Estimated by a model fitted to DFT

## polar orthorhombic HfO2, Mo at a Hf site paired with Sr on the Hf site
ML-estimated HSE06 results
binding energy evaluated at the conduction band's bottom: -1.22 eV

## 4H-SiC, first-neighbour pair formed by the Fe interstitial and the Cu_i defect
ML-estimated HSE06 results
binding energy associated with Cu_i(+1) + Fe_i(+1) → Cu_i–Fe_i(+2): -0.08 eV